Estimates, from a fitted model

# ML-estimated transverse sound velocity [km/s]; ML-estimated linear thermal expansion coefficient [ppm/K]; ML-estimated Debye temperature [K]; ML-estimated fusion temperature [K]; ML-estimated atomic volume Ω [Å³]
CoClO: 2.51, 16.8, 290, 960, 15.69
TiCoBi: 2.50, 9.6, 320, 1500, 18.01
Sr3Co1.12Ir0.88O6: 2.72, 11.8, 340, 1700, 13.53
Sr2AsBiFeO3: 2.45, 15.1, 270, 1500, 18.47
Nb2Rh: 2.44, 8.1, 310, 1900, 16.39
ZrPt2: 2.05, 9.0, 250, 2200, 17.01
Cr6SnS11: 3.19, 9.9, 360, 1500, 17.93
NiRhSb: 2.33, 13.5, 300, 1400, 14.90
Ag2Na3S10Sb5: 1.72, 22.1, 200, 790, 24.1
MgSnAs2: 2.28, 4.8, 270, 1100, 27.1
SnGe3Si4: 3.46, 4.7, 410, 1100, 22.4
RbPPbSe4: 1.36, 25.0, 140, 850, 30.2
TaTe0.96B0.96: 2.27, 9.8, 260, 2000, 17.22
Al2Zn3Si3O12: 4.36, 6.3, 680, 1800, 9.52
Cu2.9Ag0.1SbSe4: 1.98, 9.5, 230, 870, 22.7
orthorhombic MnNi0.95GePd0.05 (Pnma, #62): 2.70, 14.5, 360, 1200, 13.32
Pb3W: 1.34, 15.0, 130, 1000, 25.2
SiH4P4O6: 2.58, 21.6, 330, 510, 13.33
In4N: 1.89, 15.7, 190, 620, 22.4
YbVSn: 2.21, 13.6, 230, 1500, 22.3
F: 1.38, 44.1, 160, 78, 15.15
V2RhC: 3.79, 7.8, 510, 2100, 11.48
Tl6Cr2In6Se3S12: 1.78, 13.4, 180, 1000, 24.9
Ca2As2Se6: 1.97, 16.1, 210, 970, 25.7